Predictions of a model fitted to DFT.

| Crystal | Space group | Functional | Volume-normalized absorption cross section of a small nanosphere in water (700–1350 nm) [μm²/μm³] |
|---|---|---|---|
| orthorhombic Bi₂Ca₆O₁₈Pt₃Zn | Pmm2 | ML-r²SCAN | 3.92 |